Surrogate-model predictions

crystal; space group; system; functional; remark; result
HfSiO₄ (hafnium silicate); I4₁/amd; Va_Si–Va_Hf pair; surrogate hybrid DFT (HSE06); shallow levels aren't counted; transition level above valence band (-2/-4) 2.41 eV
diamond cubic silicon; -; Cuᵢ–Coᵢ pair; ML-estimated hybrid DFT (HSE06); shallow levels aren't counted; transition level above valence band (+1/0) 0.74 eV